Q: What does ML-r²SCAN+rVV10 give for monolayer arsenene supported on Y(10-10)?
A: The rigid work of separation is 5.05 J m⁻².

Task: estimate the ML-r²SCAN+rVV10 result for monolayer WSSe (S side down) supported on Cu3Au(111).
Answer: rigid work of separation 0.72 J m⁻²

Task: estimate the ML-r²SCAN+rVV10 result for monolayer arsenene supported on Ag(111).
Answer: rigid work of separation 0.83 J m⁻²

Task: estimate the ML-r²SCAN+rVV10 result for monolayer HfS2 on Td-WTe2.
Answer: rigid work of separation 0.25 J m⁻²

Task: estimate the ML-r²SCAN+rVV10 result for monolayer TiS3 supported on Pd(100).
Answer: rigid work of separation 1.92 J m⁻²

Q: What does ML-r²SCAN+rVV10 give for monolayer PtSe2 supported on NiSi2(111)?
A: The rigid work of separation is 0.72 J m⁻².

Q: What does ML-r²SCAN+rVV10 give for monolayer SnO on Rh(111)?
A: The rigid work of separation is 2.33 J m⁻².

Task: estimate the ML-r²SCAN+rVV10 result for monolayer GeS supported on RuO2(110).
Answer: rigid work of separation 2.06 J m⁻²